Estimates from a network trained on simulations for possibly hypothetical materials (not calculations).

We ran ML-r2SCAN on Rb₂Ga₇Te (space group R3̄m) and found that its estimated band gap Eg is 0.0 eV.
When Bi(0001) on Pt-ended PtCoO2(0001) (delafossite structure) is calculated with ML-r2SCAN+rVV10 (remark: this method failed a lab check), the work of separation is 2.8 J m-2.
We ran ML-r2SCAN+rVV10 with HSE06 band edges on Fm3̄m RbF(100) on top of Fd3̄m Ge(100), fit 2 and found that its valence band offset ΔEv (positive if lower in Ge) is -5.1 eV.
When FeSiN₂ (space group Pna2₁) is calculated with ML-HSE06, the estimated band gap Eg is 2.9 eV.
When Y₂AgGa₃ (space group Fmmm) is calculated with ML-r2SCAN, quasi-harmonic to first order, the r2SCAN-calculated average linear thermal expansivity at T = 300 K is 13 10⁻⁶/K.
When amorphous Si61Ti39 oxide is calculated with ML-r2SCAN (remark: a learned potential made the glass), the estimated bandgap energy with band tails included is 3.3 eV.
We ran ML-PBEsol on the Cr₃Rh (211) surface (space group Pm3̄n) and found that its surface energy is 3.0 J m-2.
We ran ML-r2SCAN on a ZrLu/amorphous HfO₂ gate stack (remark: a learned potential made the glass; this method failed a lab check) and found that its effective work function (EWF) is 3.3 eV.